Estimated by a model fitted to DFT

## monoclinic Ga2O3, Cd at a Ga site next to Sc replacing a Ga atom
ML-estimated HSE06 results
charge-neutral pair binding energy: 0.07 eV

## diamond, strontium at a carbon site next to a vacant carbon site
ML-predicted HSE06 results
remark: shallow levels aren't counted
-2/-3 thermodynamic level (from VBM): 4.45 eV

## zinc-blende GaP (space group F-43m), interstitial Co next to interstitial Na
ML-HSE06 results
pair binding energy at total charge +2: -0.21 eV

## hexagonal La2O3 (space group P-3m1), Cd in place of one La atom paired with a H atom at an interstitial site
ML-HSE06 results
remark: shallow levels aren't counted
transition level above valence band (-2/-4): 5.15 eV